Machine-learning estimates, not calculations

| formula | symmetry | system | method | remark | result |
|---|---|---|---|---|---|
| HfO2 | P21/c | Pd migration by the interstitial mechanism, monoclinic, charge +2 | surrogate r2SCAN | - | migration barrier 3.71 eV |
| 4H-silicon carbide | - | Na_i-Sb_Si complex | ML-predicted HSE06 | shallow levels aren't counted | transition level (2+/0) below Ec 0.29 eV |
| alpha-Al2O3 | R-3c | C on Al's site next to S on O's site | ML-predicted HSE06 | shallow levels aren't counted | transition level (3+/+) above Ev 1.44 eV |
| diamond cubic silicon | Fd-3m | Se_Si-Pd_Si complex | surrogate HSE06 | shallow levels aren't counted | donor level (+/0) above Ev 0.71 eV |